Estimates, from a fitted model

For each compound: ML-estimated volume per atom [Å³]; ML-estimated Debye temperature [K]; ML-estimated heat of formation [eV/atom]; ML-estimated thermal conductivity [W/(m K)]
P0.4As0.6 = 21.2, 258, -0.02, 9.1
Rb5Ti6Cu0.3Ag0.7Se27 = 27.6, 171, -0.9, 0.69
monoclinic KLa2Ni3 [C2/m] = 24.8, 161, -0.20, 9.8
BaMoNaO6Yb = 13.67, 381, -2.9, 2.48
CuEr2O12Ti4 = 11.37, 495, -3.2, 2.17
Sr2Mn0.25Sm0.75O2Cu1.5S2 = 17.33, 295, -2.3, 1.60
H2NaNdO9Se2 = 12.99, 339, -1.7, 1.45
Cs3La6IO10 = 22.1, 246, -3.2, 1.25